Machine-learning estimates, not calculations

ML-HSE06 predicts that a complex of lutetium substituting for scandium and silicon replacing an oxygen atom in cubic Sc2O3 in Ia-3 (remark: shallow levels aren't counted) has a ε(-1/-2) − E_V of 3.85 eV.
ML-estimated HSE06 predicts that Al on Ga's site next to interstitial C in wurtzite GaN in P63mc has a binding energy of the pair in charge state +1 of 0.12 eV.
ML-HSE06 predicts that Bi substituting for Ge and the Cu_i defect side by side in alpha-Ge (remark: shallow levels aren't counted) has a +2/0 thermodynamic level (from VBM) of 0.61 eV.
surrogate HSE06 gives Bi replacing a C atom next to a Ga_Si substitution in 4H-SiC a E_B (neutral) of 3.18 eV.
ML-predicted HSE06 predicts that Ba on Zr's site next to W on Zr's site in baddeleyite (ZrO2) has a binding energy with the Fermi level at the conduction band's bottom of -0.22 eV.
estimated HSE06 predicts that one Fe atom in an interstitial position next to one B atom in place of a host Al atom in wurtzite AlN in P63mc (remark: shallow levels aren't counted) has a +1/0 transition level relative to the CBM (downward) of 2.12 eV.
ML-HSE06 gives interstitial Fe beside Cu in place of one Zn atom in wurtzite ZnO an equilibrium binding energy at mid-gap of 0.77 eV.
estimated HSE06 gives a nearest-neighbor pair of Cl at an O site and an Al_Ce substitution in fluorite CeO2 a fixed-charge binding energy for Al_Ce(-1) + Cl_O(+1) → Al_Ce–Cl_O(0) of 1.32 eV.
estimated HSE06 gives a vacancy on the N site beside Fe in place of one Si atom in orthorhombic Si2N2O (remark: shallow levels aren't counted) a ε(0/-1) above the valence band maximum of 2.84 eV.
ML-predicted HSE06 predicts that a single Ti atom replacing Ga with interstitial As as its nearest neighbour in zinc-blende GaAs in F-43m has a neutral complex dissociation energy of 1.01 eV.
ML-HSE06 gives an extra H atom between lattice sites immediately neighbouring one Te atom in place of a host O atom in monoclinic HfO2 a reaction energy gain for Te_O(+6) + H_i(+1) → Te_O–H_i(+7) of -0.95 eV.
estimated HSE06 gives Pd in interstitial configuration carrying total charge 0 in BAs (zinc-blende) a migration barrier of 1.12 eV.